formula; space group; theory; theoretical maximum power conversion efficiency of a 0.5 μm thick solar cell from direct absorption [%]
C12H30Cl3CoAs6; R-3; ML-r2SCAN+rVV10 shifted to the HSE06 gap; 0.4
monoclinic KLiInF₅; C2/c; ML-r2SCAN shifted to the HSE06 gap; 0.0
rhombohedral Sr₂Pd₃O₈; R-3m; ML-r2SCAN shifted to the HSE06 gap; 6.7
RbTlSiS3; C2/m; ML-r2SCAN shifted to the HSE06 gap + SOC; 2.5
C16H12F3AuO4; P-1; ML-r2SCAN+rVV10 shifted to the HSE06 gap; 1.1
hexagonal ZnFe₁₂O₁₉; P6₃/mmc; ML-r2SCAN+U shifted to the HSE06 gap; 2.5
monoclinic Er₂Be₁₃Te₆Ir₂Pt; Cm; ML-r2SCAN shifted to the HSE06 gap; 16.5
orthorhombic HgMgS₂; Pmn2₁; ML-r2SCAN shifted to the HSE06 gap; 21.6
HAg3Fe(CN)6; P312; ML-r2SCAN shifted to the HSE06 gap; 0.1
Be4Y6O12S; I-43m; ML-r2SCAN shifted to the HSE06 gap; 0.0
orthorhombic K₂NiNb₃O₁₂; Ccce; ML-r2SCAN shifted to the HSE06 gap; 21.9
orthorhombic Co₇Te₄Br₂Cl₄O₁₂; Pma2; ML-r2SCAN+U shifted to the HSE06 gap; 0.8